Output of a DFT surrogate (not simulated directly):

ML-r²SCAN run on Fe5In2P (space group I4/mcm) finished: product of resistivity and electron mean free path along the least favourable axis = 25.4 ×10⁻¹⁶ Ω m²